A fitted model's guesses for known or invented materials (not first-principles results).

Calculations on In0.5625Ga0.4375As/In0.625Al0.375As0.875P0.125 on InP(110) with ML-HSE06 + spin-orbit coupling (remark: this method failed a lab check) yield a VBO (In$_{0.5625}$Ga$_{0.4375}$As − In$_{0.625}$Al$_{0.375}$As$_{0.875}$P$_{0.125}$) of 0.2 eV.
With ML-HSE06 + spin-orbit coupling, we obtain for In0.875Ga0.125As/In0.0625Al0.9375As on GaAs(001) (remark: this method failed a lab check) a VBO (In$_{0.875}$Ga$_{0.125}$As − In$_{0.0625}$Al$_{0.9375}$As) of 0.8 eV.
With ML-HSE06 + spin-orbit coupling, we obtain for AlP0.6875Sb0.3125/GaAs0.875Sb0.125 on InAs(001) (remark: this method failed a lab check) a VBO (AlP$_{0.6875}$Sb$_{0.3125}$ − GaAs$_{0.875}$Sb$_{0.125}$) of -0.4 eV.
With ML-HSE06 + spin-orbit coupling, we obtain for an InAlAs (In fraction 0.25)/SiGe (Ge fraction 0.21875) heterostructure, pseudomorphic on GaAs(001) (remark: this method failed a lab check) a VBO (In$_{0.25}$Al$_{0.75}$As − Si$_{0.78125}$Ge$_{0.21875}$) of -0.3 eV.
With ML-HSE06 + spin-orbit coupling, we obtain for a GaAsP (P fraction 0.0625)/AlAsSb (Sb fraction 0.5625) heterostructure, pseudomorphic on Al$_{0.3125}$Ga$_{0.6875}$As(001) (remark: this method failed a lab check) a VBO (GaAs$_{0.9375}$P$_{0.0625}$ − AlAs$_{0.4375}$Sb$_{0.5625}$) of -0.3 eV.
Calculations on a Zn$_{0.9375}$Cd$_{0.0625}$S$_{0.375}$Se$_{0.625}$/In$_{0.125}$Ga$_{0.875}$As$_{0.5625}$P$_{0.4375}$ heterostructure, pseudomorphic on In$_{0.875}$Al$_{0.125}$P(001) with ML-HSE06 + spin-orbit coupling (remark: this method failed a lab check) yield a VBO (Zn$_{0.9375}$Cd$_{0.0625}$S$_{0.375}$Se$_{0.625}$ − In$_{0.125}$Ga$_{0.875}$As$_{0.5625}$P$_{0.4375}$) of -0.8 eV.
With ML-HSE06 + spin-orbit coupling, we obtain for Si0.125Ge0.8125Sn0.0625/Si0.71875Ge0.28125 on Si0.75Ge0.25(001) (remark: this method failed a lab check) a VBO (Si$_{0.125}$Ge$_{0.8125}$Sn$_{0.0625}$ − Si$_{0.71875}$Ge$_{0.28125}$) of 0.8 eV.
With ML-HSE06 + spin-orbit coupling, we obtain for a GaAsSb (Sb fraction 0.6875)/InAlAs (In fraction 0.125) heterostructure, pseudomorphic on InP(001) (remark: this method failed a lab check) a VBO (GaAs$_{0.3125}$Sb$_{0.6875}$ − In$_{0.125}$Al$_{0.875}$As) of 1.0 eV.
With ML-HSE06 + spin-orbit coupling, we obtain for an InAlAs (In fraction 0.5)/In$_{0.8125}$Al$_{0.1875}$As$_{0.875}$P$_{0.125}$ heterostructure, pseudomorphic on InAs$_{0.6875}$P$_{0.3125}$(001) (remark: this method failed a lab check) a VBO (In$_{0.5}$Al$_{0.5}$As − In$_{0.8125}$Al$_{0.1875}$As$_{0.875}$P$_{0.125}$) of 0.0 eV.
Calculations on an Al$_{0.25}$Ga$_{0.75}$As$_{0.8125}$P$_{0.1875}$/AlGaAs (Al fraction 0.5) heterostructure, pseudomorphic on AlP(001) with ML-HSE06 + spin-orbit coupling (remark: this method failed a lab check) yield a VBO (Al$_{0.25}$Ga$_{0.75}$As$_{0.8125}$P$_{0.1875}$ − Al$_{0.5}$Ga$_{0.5}$As) of 0.0 eV.
Calculations on In0.125Ga0.875As0.625Sb0.375/In0.75Ga0.25As on In0.5Ga0.5As(001) with ML-HSE06 + spin-orbit coupling (remark: this method failed a lab check) yield a VBO (In$_{0.125}$Ga$_{0.875}$As$_{0.625}$Sb$_{0.375}$ − In$_{0.75}$Ga$_{0.25}$As) of 0.3 eV.
With ML-HSE06 + spin-orbit coupling, we obtain for an InGaP (In fraction 0.9375)/In$_{0.375}$Ga$_{0.625}$As$_{0.5625}$P$_{0.4375}$ heterostructure, pseudomorphic on GaAs(001) (remark: this method failed a lab check) a VBO (In$_{0.9375}$Ga$_{0.0625}$P − In$_{0.375}$Ga$_{0.625}$As$_{0.5625}$P$_{0.4375}$) of -0.2 eV.
With ML-HSE06 + spin-orbit coupling, we obtain for a GaAsSb (Sb fraction 0.375)/GaAs heterostructure, pseudomorphic on GaAs$_{0.875}$Sb$_{0.125}$(001) (remark: this method failed a lab check) a VBO (GaAs$_{0.625}$Sb$_{0.375}$ − GaAs) of 0.5 eV.
Calculations on a Zn$_{0.9375}$Mg$_{0.0625}$S$_{0.25}$Te$_{0.75}$/Hg$_{0.6875}$Zn$_{0.3125}$S$_{0.75}$Se$_{0.25}$ heterostructure, pseudomorphic on InP(001) with ML-HSE06 + spin-orbit coupling (remark: this method failed a lab check) yield a VBO (Zn$_{0.9375}$Mg$_{0.0625}$S$_{0.25}$Te$_{0.75}$ − Hg$_{0.6875}$Zn$_{0.3125}$S$_{0.75}$Se$_{0.25}$) of 0.6 eV.
With ML-HSE06 + spin-orbit coupling, we obtain for an In$_{0.5625}$Al$_{0.375}$Ga$_{0.0625}$As/In$_{0.4375}$Al$_{0.4375}$Ga$_{0.125}$As$_{0.3125}$P$_{0.6875}$ heterostructure, pseudomorphic on InAs(001) (remark: this method failed a lab check) a VBO (In$_{0.5625}$Al$_{0.375}$Ga$_{0.0625}$As − In$_{0.4375}$Al$_{0.4375}$Ga$_{0.125}$As$_{0.3125}$P$_{0.6875}$) of 0.1 eV.
Calculations on an In$_{0.4375}$Ga$_{0.5625}$As$_{0.1875}$P$_{0.8125}$/AlGaAs (Al fraction 0.5625) heterostructure, pseudomorphic on GaAs(001) with ML-HSE06 + spin-orbit coupling (remark: this method failed a lab check) yield a VBO (In$_{0.4375}$Ga$_{0.5625}$As$_{0.1875}$P$_{0.8125}$ − Al$_{0.5625}$Ga$_{0.4375}$As) of 0.0 eV.
Calculations on an AlGaAs (Al fraction 0.5625)/InAlAs (In fraction 0.75) heterostructure, pseudomorphic on GaAs(001) with ML-HSE06 + spin-orbit coupling (remark: this method failed a lab check) yield a VBO (Al$_{0.5625}$Ga$_{0.4375}$As − In$_{0.75}$Al$_{0.25}$As) of -0.4 eV.
Calculations on a ZnSTe (Te fraction 0.625)/In$_{0.375}$Al$_{0.625}$As$_{0.75}$P$_{0.25}$ heterostructure, pseudomorphic on InP(110) with ML-HSE06 + spin-orbit coupling (remark: this method failed a lab check) yield a VBO (ZnS$_{0.375}$Te$_{0.625}$ − In$_{0.375}$Al$_{0.625}$As$_{0.75}$P$_{0.25}$) of 0.0 eV.
Calculations on an InAlAs (In fraction 0.75)/In$_{0.625}$Al$_{0.1875}$Ga$_{0.1875}$As$_{0.375}$Sb$_{0.625}$ heterostructure, pseudomorphic on Al$_{0.875}$Ga$_{0.125}$Sb(001) with ML-HSE06 + spin-orbit coupling (remark: this method failed a lab check) yield a VBO (In$_{0.75}$Al$_{0.25}$As − In$_{0.625}$Al$_{0.1875}$Ga$_{0.1875}$As$_{0.375}$Sb$_{0.625}$) of -0.4 eV.
With ML-HSE06 + spin-orbit coupling, we obtain for a ZnCdTe (Zn fraction 0.75)/InAsP (P fraction 0.3125) heterostructure, pseudomorphic on InAs(001) (remark: this method failed a lab check) a VBO (Zn$_{0.75}$Cd$_{0.25}$Te − InAs$_{0.6875}$P$_{0.3125}$) of 0.1 eV.
Calculations on an In$_{0.6875}$Ga$_{0.3125}$As$_{0.75}$P$_{0.25}$/Al$_{0.5}$Ga$_{0.5}$As$_{0.375}$Sb$_{0.625}$ heterostructure, pseudomorphic on GaP$_{0.75}$Sb$_{0.25}$(001) with ML-HSE06 + spin-orbit coupling (remark: this method failed a lab check) yield a VBO (In$_{0.6875}$Ga$_{0.3125}$As$_{0.75}$P$_{0.25}$ − Al$_{0.5}$Ga$_{0.5}$As$_{0.375}$Sb$_{0.625}$) of -0.5 eV.
Calculations on a GaAsSb (Sb fraction 0.8125)/InAs heterostructure, pseudomorphic on In$_{0.3125}$Al$_{0.6875}$As$_{0.4375}$Sb$_{0.5625}$(001) with ML-HSE06 + spin-orbit coupling (remark: this method failed a lab check) yield a VBO (GaAs$_{0.1875}$Sb$_{0.8125}$ − InAs) of 0.5 eV.
Calculations on an InP/In$_{0.5}$Al$_{0.5}$As$_{0.75}$P$_{0.25}$ heterostructure, pseudomorphic on In$_{0.5625}$Ga$_{0.4375}$Sb(110) with ML-HSE06 + spin-orbit coupling (remark: this method failed a lab check) yield a VBO (InP − In$_{0.5}$Al$_{0.5}$As$_{0.75}$P$_{0.25}$) of -0.1 eV.
Calculations on GaAs/Al0.1875Ga0.8125As0.125P0.875 on GaAs(001) with ML-HSE06 + spin-orbit coupling (remark: this method failed a lab check) yield a VBO (GaAs − Al$_{0.1875}$Ga$_{0.8125}$As$_{0.125}$P$_{0.875}$) of 0.4 eV.
Calculations on Ge0.90625Sn0.09375/MgS on Ge(001) with ML-HSE06 + spin-orbit coupling (remark: this method failed a lab check) yield a VBO (Ge$_{0.90625}$Sn$_{0.09375}$ − MgS) of 2.5 eV.
With ML-HSE06 + spin-orbit coupling, we obtain for a SiSn (Sn fraction 0.125)/GeSn (Sn fraction 0.0625) heterostructure, pseudomorphic on Si$_{0.65625}$Ge$_{0.34375}$(001) (remark: this method failed a lab check) a VBO (Si$_{0.875}$Sn$_{0.125}$ − Ge$_{0.9375}$Sn$_{0.0625}$) of -0.7 eV.
With ML-HSE06 + spin-orbit coupling, we obtain for a ZnMgS (Zn fraction 0.5)/ZnSe heterostructure, pseudomorphic on GaAs(001) (remark: this method failed a lab check) a VBO (Zn$_{0.5}$Mg$_{0.5}$S − ZnSe) of -1.1 eV.
With ML-HSE06 + spin-orbit coupling, we obtain for an In$_{0.5}$Al$_{0.125}$Ga$_{0.375}$As/In$_{0.6875}$Al$_{0.125}$Ga$_{0.1875}$As$_{0.75}$Sb$_{0.25}$ heterostructure, pseudomorphic on In$_{0.0625}$Ga$_{0.9375}$P(001) (remark: this method failed a lab check) a VBO (In$_{0.5}$Al$_{0.125}$Ga$_{0.375}$As − In$_{0.6875}$Al$_{0.125}$Ga$_{0.1875}$As$_{0.75}$Sb$_{0.25}$) of -0.5 eV.
With ML-HSE06 + spin-orbit coupling, we obtain for a ZnMgSe (Zn fraction 0.75)/MgS heterostructure, pseudomorphic on Ge(001) (remark: this method failed a lab check) a VBO (Zn$_{0.75}$Mg$_{0.25}$Se − MgS) of 1.4 eV.
Calculations on an InAsP (P fraction 0.625)/Al$_{0.5625}$Ga$_{0.4375}$As$_{0.375}$Sb$_{0.625}$ heterostructure, pseudomorphic on Zn$_{0.875}$Cd$_{0.125}$Se(001) with ML-HSE06 + spin-orbit coupling (remark: this method failed a lab check) yield a VBO (InAs$_{0.375}$P$_{0.625}$ − Al$_{0.5625}$Ga$_{0.4375}$As$_{0.375}$Sb$_{0.625}$) of -0.6 eV.
With ML-HSE06 + spin-orbit coupling, we obtain for a SiGe (Ge fraction 0.96875)/AlGaAs (Al fraction 0.875) heterostructure, pseudomorphic on GaAs(001) (remark: this method failed a lab check) a VBO (Si$_{0.03125}$Ge$_{0.96875}$ − Al$_{0.875}$Ga$_{0.125}$As) of 1.1 eV.
With ML-HSE06 + spin-orbit coupling, we obtain for MgS0.3125Te0.6875/CdTe on Cd0.1875Mg0.8125Te(001) (remark: this method failed a lab check) a VBO (MgS$_{0.3125}$Te$_{0.6875}$ − CdTe) of -0.7 eV.